Ti2Pd3 on BAs(110) by ML-r²SCAN => areal energy density of the interface 0.7 J/m^2
c-BN (001) contacted by VGe<sub>2</sub> by ML-r²SCAN => areal energy density of the interface 4.1 J/m^2
AlAs (001) contacted by YTe by ML-r²SCAN => areal energy density of the interface 0.0 J/m^2
Sc5Si3 on diamond(001) by ML-r²SCAN => areal energy density of the interface 3.3 J/m^2